| Compound | Symmetry | Theory | Minimum unscreened plasma frequency [eV] |
|---|---|---|---|
| Ti₅In₂N₃ | R3̄m, rhombohedral | ML-DFT (r2SCAN) | 2.23 |
| RuSrP₂ | P2₁/m, monoclinic | ML-DFT (r2SCAN) | 1.62 |
| Sn₅Ge₂Bi | I4/mcm, tetragonal | ML-DFT (r2SCAN) | 5.10 |
| BiY₄As₂SeS₂ | Fddd, orthorhombic | ML-DFT (r2SCAN) | 2.16 |
| ScSiBiMg | P6̄m2, hexagonal | ML-DFT (r2SCAN) | 1.68 |
| Ir₆AgCu₂VCa₄ | C2/m, monoclinic | ML-DFT (r2SCAN) | 1.94 |
| NiSrSi | P2₁/c, monoclinic | ML-DFT (r2SCAN) | 1.77 |
| GaZnHf | Amm2, orthorhombic | ML-DFT (r2SCAN) | 3.15 |
| InZn₈Au₂ | C2/m, monoclinic | ML-DFT (r2SCAN) | 6.40 |
| Pd₂Cu₈Ge | C2/m, monoclinic | ML-DFT (r2SCAN) | 5.57 |
| RhCa₂B | R3m, rhombohedral | ML-r²SCAN+rVV10 | 3.27 |
| Pd₂₈In₇ScS₄ | P3̄1m, trigonal | ML-r²SCAN+rVV10 | 2.08 |
| In₃Hf₄Ti₂N₃ | C2/c, monoclinic | ML-DFT (r2SCAN) | 2.57 |
| Ga4AgAu12Se3 | P-3m1 | ML-DFT (r2SCAN) | 2.48 |
| Y5Mn2C7 | Cmmm | ML-DFT (r2SCAN) | 1.18 |
| Ag₃Os₂V₃ | Immm, orthorhombic | ML-DFT (r2SCAN) | 1.87 |